crystal & space group & functional & result \\
\hline
V₂BeO₆ & P1̄, triclinic & ML-HSE06, on the structure from r2SCAN & electronic contribution to the relative permittivity at the HSE06 level 3.6 \\
HfCa₄O₆ & R3̄c, rhombohedral & ML-DFT (r2SCAN) & electronic dielectric constant 3.8 \\
Mo₄K₅SbO₁₆ & R3, rhombohedral & ML-DFT (r2SCAN) & optical dielectric constant calculated with r2SCAN 3.1 \\
scheelite-type ReKO₄ & - & ML-hybrid DFT (HSE06) & electronic dielectric constant 2.6 \\
Y₃BO₆ & R3̄, rhombohedral & ML-hybrid DFT (HSE06) & electronic dielectric constant 3.4 \\
BiRbIF₃ & C2/m, monoclinic & ML-hybrid DFT (HSE06) & electronic dielectric constant 3.2 \\
ScCo(BO3)2 & R-3 & ML-DFT (r2SCAN) & optical dielectric constant calculated with r2SCAN 4.8 \\
WNi₁₆In₁₄O₄₁ & R3̄, rhombohedral & ML-HSE06, on the structure from r2SCAN+U & electronic dielectric constant 4.6 \\
Ca28Zn7Cr3O39 & I4mm & ML-hybrid DFT (HSE06) & electronic dielectric constant 3.6 \\
K₃BaCuSi₃SnPo & Pmn2₁, orthorhombic & ML-DFT (r2SCAN) & optical dielectric constant calculated with r2SCAN 7.8 \\
Hg₆LiAs₁₀P₃ & P2₁/c, monoclinic & ML-DFT (r2SCAN) & electronic dielectric constant 13 \\
PbSc₃Li₁₈RbO₁₆ & P1̄, triclinic & ML-hybrid DFT (HSE06) & electronic dielectric constant 3.2 \\
Hg₆Zn₃Al₄Lu₂Te₁₈ & Immm, orthorhombic & ML-DFT (r2SCAN) & optical dielectric constant calculated with r2SCAN 9 \\
TlAl₂LiF₈ & Pna2₁, orthorhombic & ML-hybrid DFT (HSE06) & electronic dielectric constant 2.3 \\
ordered W₀.₇₅Mo₀.₂₅TeS & R3̄, rhombohedral & ML-hybrid DFT (HSE06) & electronic dielectric constant 13 \\
PbK₂O₃ & C2/c, monoclinic & ML-hybrid DFT (HSE06) & electronic dielectric constant 3.4 \\
Al₂MgTeS₆ & C2/c, monoclinic & ML-DFT (r2SCAN) & optical dielectric constant calculated with r2SCAN 6.8 \\
RhBa₁₀B₅N₁₂ & C2/m, monoclinic & ML-DFT (r2SCAN) & optical dielectric constant calculated with r2SCAN 5.4 \\
Sr₄NaSi₄N₈F & P4nc, tetragonal & ML-DFT (r2SCAN) & electronic dielectric constant 4.2 \\
ordered Hg₀.₅Zn₀.₅Se & Cm, monoclinic & ML-hybrid DFT (HSE06) & electronic dielectric constant 7.8 \\
RaCa₂As₂O₈ & R3̄, rhombohedral & ML-hybrid DFT (HSE06) & electronic dielectric constant 3.1 \\
C₁₂H₁₇BrO₂ & P1̄, triclinic & ML-DFT (r2SCAN) & electronic dielectric constant 2.7 \\
AlScZnS₄ & Imma, orthorhombic & ML-hybrid DFT (HSE06) & electronic dielectric constant 6.0 \\
SnSe & P2₁/m, monoclinic & ML-r2SCAN and r2SCAN+rVV10 & electronic dielectric constant 18 \\
Ti₃Y₄O₁₂ & P1̄, triclinic & ML-DFT (r2SCAN) & optical dielectric constant calculated with r2SCAN 4.7 \\
Mo₂YNa₂AsSe₁₂ & C2, monoclinic & ML-DFT (r2SCAN) & optical dielectric constant calculated with r2SCAN 8 \\
BaRaAgAuO4 & C2/m & ML-HSE06, on the structure from r2SCAN & electronic contribution to the relative permittivity at the HSE06 level 4.6 \\
CuBaGeO₄ & P6₃, hexagonal & ML-hybrid DFT (HSE06) & electronic dielectric constant 3.3 \\
SnAsO₄F & C2/c, monoclinic & ML-DFT (r2SCAN) & electronic dielectric constant 3.0 \\
Li₂Se & Fm3̄m, cubic & ML-DFT (r2SCAN) & electronic dielectric constant 4.0 \\
NbTiLiO₅ & Cmc2₁, orthorhombic & ML-hybrid DFT (HSE06) & electronic dielectric constant 4.2 \\
BiNaSiS₄ & P4/nnc, tetragonal & ML-r2SCANh & electronic dielectric constant 5.9 \\